Crystal, Symmetry, Method, Remark, Top optical phonon [cm⁻¹]
gadolinium ruthenium oxide (Gd₂RuO₅), #62, ML-DFT (r2SCAN), without LO-TO splitting, 718
ClFe₂O₁₀P₃, #5, ML-r2SCANh, without LO-TO splitting, 1248
cadmium platinum oxide (Cd₂PtO₄), #55, ML-r2SCANh, without LO-TO splitting, 630
CaN4, P21/c, ML-DFT (r2SCAN), without LO-TO splitting, 2223
Nb₃O₁₂RbSn₂, #148, ML-DFT (r2SCAN), without LO-TO splitting, 902
gold indium hafnium fluoride (AuInHfF₆), #166, ML-DFT (r2SCAN), without LO-TO splitting, 586
B₄O₁₂Sc₃Sr, #12, ML-DFT (r2SCAN), without LO-TO splitting, 1308
PbCr2GeO6, P1, ML-DFT (r2SCAN), without LO-TO splitting, 708
C₁₀H₁₁NO₄, #2, ML-DFT (r2SCAN), without LO-TO splitting, 3275
Cu2ZnGeS4, I-42m, ML-r2SCANh, without LO-TO splitting, 387
BeMnGa4Se8, C2, ML-DFT (r2SCAN), without LO-TO splitting, 417
Sr₇Cu₂Au intermetallic, #51, ML-DFT (r2SCAN), without LO-TO splitting, 150
sodium vanadium oxide (NaVO₃), #28, ML-DFT (r2SCAN), without LO-TO splitting, 1008
holmium nickel scandium oxide (Ho₂NiSc₄O₁₀), #14, ML-r2SCAN+U, without LO-TO splitting, 691
Cs3GaO3, C2/m, ML-DFT (r2SCAN), without LO-TO splitting, 614
LaAuSn intermetallic, #216, ML-DFT (r2SCAN), without LO-TO splitting, 131
IrS₄Sb, #12, ML-r2SCAN+rVV10, without LO-TO splitting, 362
LiY2OsO6, P21/c, ML-DFT (r2SCAN), without LO-TO splitting, 720
Li₂O₈TaTlW, #2, ML-DFT (r2SCAN), without LO-TO splitting, 894
cesium lithium chloride (CsLiCl₂), #129, ML-r2SCAN+D4, without LO-TO splitting, 376
GeNiSb, #129, ML-DFT (r2SCAN), without LO-TO splitting, 241
AlGa₂SbTe₃, #8, ML-r2SCAN+rVV10, without LO-TO splitting, 354
As₃Ca₅F₁₁Zn₅, #129, ML-DFT (r2SCAN), without LO-TO splitting, 431
thorium zirconium oxide (ThZr₂O₆), #15, ML-hybrid DFT (HSE06), without LO-TO splitting, 733